Task: estimate the ML-r²SCAN+rVV10 with HSE06 band edges result for RuAl$_2$(111) [Fddd] on top of As$_2$Te$_3$(100) [C2/m].
Answer: valence band discontinuity ΔE$_v$ (positive if higher in RuAl$_2$) 0.76 eV

Task: estimate the ML-r²SCAN+rVV10 result for amorphous AsSeS (atomic ratio As:Se:S = 51:40:9) (remark: a learned potential made the glass).
Answer: formation energy -0.01 eV/atom

Q: What does ML-r²SCAN+rVV10 give for Tc$_3$As$_2$Pb$_3$O$_{14}$F$_5$ [C2/m]?
A: The hole effective mass is 5.2 m_0.

Task: estimate the ML-r²SCAN with HSE06's shift result for amorphous Ga17Si5As78 (remark: a learned potential made the glass; this method failed a lab check).
Answer: predicted optical band gap E$_g$ from the Tauc plot 1.10 eV

Task: estimate the ML-r²SCAN+rVV10 result for IrGe(011) [Pnma]/AlP(110) [F$\bar{4}$3m] (remark: this method failed a lab check).
Answer: interfacial work of separation 1.66 J/m^2

Q: What does ML-r2SCAN give for a (11$\bar{2}$0)-oriented La$_3$AlTiTe$_7$ surface [P6$_3$] (from the bulk band edges)?
A: The ionization potential (IP) is 3.49 eV.

Task: estimate the ML-r²SCAN+rVV10 result for TiSe$_2$(0001) [P$\bar{3}$m1]/Ca$_3$WO$_6$(010) [P2$_1$/c] (remark: this method failed a lab check).
Answer: interfacial work of separation 0.40 J/m^2

Task: estimate the ML-r2SCAN result for Zr$_3$C$_2$Bi$_2$ [R$\bar{3}$m].
Answer: bulk elastic modulus 53 GPa

Q: What does ML-r²SCAN+rVV10 give for Pd3Cd2Zn [R-3m]?
A: The bulk elastic modulus is 134 GPa.

Q: What does ML-r2SCAN give for Y2Ru2Sn [Immm]?
A: The elastic shear modulus is 37.6 GPa.

Q: What does ML-r2SCAN give for HfTa4Nb5 [P4/mmm]?
A: The free-carrier plasma frequency is 6.60 eV.

Task: estimate the ML-r2SCAN result for Sr2Pd4AlBi3 [P-4m2, tetragonal].
Answer: free-carrier plasma frequency 4.23 eV